Surrogate-model predictions

1. ZrS₂(0001) (P3̄m1)/NaRhO₂(0001) (R3̄m) stack: ML-predicted r2SCAN+rVV10 work of separation 0.9 J m-2
2. ThGe(100) (Fm3̄m)/PdGa(100) (P2₁3) stack: ML-predicted r2SCAN+rVV10 work of separation 2 J m-2
3. ZnCO₃(101̄4) (R3̄c)/AlF₃(011̄2) (R3̄c) stack: ML-predicted r2SCAN+rVV10 work of separation 0.8 J m-2
4. Zn(0001) on BaO-ended BaSnO3(001) (cubic perovskite structure): ML-predicted r2SCAN+rVV10 (remark: this method failed a lab check: a work of adhesion's change between two substrates) work of separation 0.9 J m-2